Machine-learning estimates, not calculations

a film of Hf3Si2 (110) on CuSe2 (010) was studied in ML-predicted r2SCAN+rVV10, where its interface separation energy equals 4.6 J m⁻². a film of NbP (101) on YPd3 (111) was studied in ML-predicted r2SCAN+rVV10, where its interface separation energy equals 2.9 J m⁻². Within ML-predicted r2SCAN+rVV10, a film of Pt2B (0001) on CuInSe2 (103) (remark: this method failed a lab check: work of separation) is found to have an interface separation energy of 2 J m⁻². a film of β-W (100) on Ni2Si (001) was studied in ML-predicted r2SCAN+rVV10, where its interface separation energy equals 5.1 J m⁻².